Task: estimate the ML-r²SCAN+rVV10 result for Cd4BeTe5 [P3m1].
Answer: shear modulus 15.3 GPa